Rough figures, taken from calculations and perturbed at random.

For P_Ge at the GaAs/Ge(001) heterointerface (at a coverage of 1.55 × 10¹⁴ atoms cm⁻²), the energy difference ΔE for Ge-site substitution in the first Ge atomic layer, measured from the main interface site at the approximate r²SCAN level of theory is 0.49 eV.
Estimated energy at the As site in bulk In<sub>0.5</sub>Al<sub>0.5</sub>As relative to the main interface site for a substitutional Bi impurity (As or P site) at the In<sub>0.5</sub>Al<sub>0.5</sub>As/InP(001) interface (at a coverage of 1.43 × 10¹⁴ atoms cm⁻²) (approximate r²SCAN): 0.2 eV.
Modelling the F interstitial at the interface between Si<sub>0.5</sub>Ge<sub>0.5</sub> and the Si(110) substrate (at a coverage of 1.19 × 10¹⁴ atoms cm⁻²) (remark: the alloy is an ordered stand-in) with approximate HSE06, one finds that the energy at an interstitial site in the interface with respect to the main interfacial site is about 0.0 eV.
Modelling a substitutional Fe impurity (Al or Ga site) at the AlAs/GaAs(001) interface (at a coverage of 1.56 × 10¹⁴ atoms cm⁻²) with approximate r²SCAN, one finds that the energy at the Al site in bulk AlAs relative to the main interface site is 0.04 eV.
For a system consisting of a substitutional Fe impurity (Ga or In site) at the In<sub>0.25</sub>Ga<sub>0.75</sub>N/GaN(0001) interface (at a coverage of 2.85 × 10¹⁴ atoms cm⁻²) (remark: a nearly equal site gives another shift), the approximate HSE06 energy at the Ga site in the second atomic layer of In<sub>0.25</sub>Ga<sub>0.75</sub>N relative to the main interface site is about 0.0 eV.
